Crystal & Space group & Method & Predicted min. direct gap [eV] \\
\hline
TcAlMgN$_4$ & P4$_1$22, #91 & ML-HSEsol & 1.95 \\
Sn$_3$Y$_3$Te$_2$Se$_6$I$_5$ & R3m, #160 & ML-HSE & 1.10 \\
HgKSb & Cmcm, #63 & ML-HSE & 0.86 \\
Cs$_2$Rb$_3$Br$_5$ & C2/m, #12 & ML-r2SCAN+rVV10 & 4.84 \\
AgCuIn$_{2}$Te$_{4}$ & I$\bar{4}$ & ML-HSE06+D3 & 0.99 \\
Na2SF6 & P42/mnm & ML-r2SCAN+U & 4.88 \\
Cs2BaCeSe4 & P2/m & ML-HSE & 1.72 \\
Sr$_4$SbPO & I4mm, #107 & ML-HSE & 1.81 \\
YMgF$_5$ & P$\bar{1}$, #2 & ML-HSE & 9.39 \\
As$_2$Se$_2$Br$_7$ & P4/n, #85 & ML-r2SCAN+rVV10 & 1.21 \\
Cs2Nb3I3Br11 & P21/m & ML-HSE & 1.18 \\
PaGaCl$_6$ & C2/m, #12 & ML-r2SCAN+rVV10 & 1.73 \\